ML-r2SCAN+rVV10 gives the barium silver gold sulfide BaAgAuS2 (space group #67) a κL (avg., isotopically pure, 300 K, r2SCAN-BTE) of 0.83 W/m-K.